# A fitted model's guesses for possibly hypothetical materials (not simulated directly)

| compound | space group | functional | Debye temperature from the first moment of the phonon density of states [K] |
|---|---|---|---|
| tetragonal LiAuIn2Te4 | I-42m | ML-r2SCAN+rVV10 | 244 |
| monoclinic Li4F3Br | C2/c | ML-r2SCAN+rVV10 | 568 |
| rhombohedral SrBiCrTiO6 | R3 | ML-r2SCAN+U | 634 |
| rhombohedral Sr6Ni5O15 | R32 | ML-r2SCAN+U | 651 |
| Ba8RhPt3 | R-3m | ML-DFT (r2SCAN) | 137 |
| tetragonal Sr6Sb2Te3 | P42/ncm | ML-r2SCAN+rVV10 | 182 |
| K3AgSe2 | R-3c | ML-r2SCAN+rVV10 | 207 |
| monoclinic Zn3Sn2Te5 | Cm | ML-DFT (r2SCAN) | 206 |
| orthorhombic scandium iodide (ScI3) | Cmcm | ML-r2SCAN+rVV10 | 206 |
| triclinic SrCdSnIrO6 | P-1 | ML-DFT (r2SCAN) | 603 |
| hexagonal La2OTeF2 | P63/m | ML-DFT (r2SCAN) | 383 |
| monoclinic AgCoGa2Te2Se2 | C2 | ML-r2SCAN+rVV10 | 265 |
| LaGaTeS2 | Pbcm | ML-DFT (r2SCAN) | 321 |
| tetragonal LaRu2Al2Si | P4/mmm | ML-DFT (r2SCAN) | 429 |
| monoclinic Cs4K2Ga2H3F9 | Cc | ML-r2SCAN+U | 586 |
| rhombohedral ordered KMg0.5Zn0.5As0.5P0.5 | R3m | ML-r2SCAN+rVV10 | 315 |